Rough figures, taken from calculations and perturbed at random

| compound | case | method | remark | result |
|---|---|---|---|---|
| monoclinic HfO2 | nearest-neighbor pair of a Sc_Hf substitution and nitrogen substituting for oxygen | approximate HSE06 | the host may rearrange around N_O(+3) | complex binding energy for total charge +2 0.91 eV |
| silicon | nearest-neighbor pair of Ge replacing a Si atom and Bi substituting for Si | approximate HSE06 | - | neutral binding energy 0.13 eV |
| 4H-SiC | scandium in place of one silicon atom next to a Si_C substitution | approximate HSE06 | - | stabilization energy of the pair in Sc_Si(-1) + Si_C(0) → Sc_Si–Si_C(-1) -0.26 eV |
| monoclinic ZrO2 | F interstitial beside Ga replacing a Zr atom | approximate HSE06 | the host may rearrange around F_i(0); F_i can rearrange into a lower defect | charge-neutral pair binding energy 2.39 eV |
| wurtzite GaN | Ge atom occupying a Ga site next to substitutional O on the N sublattice | approximate HSE06 | - | complex binding energy with E_F at the valence band's top -0.6 eV |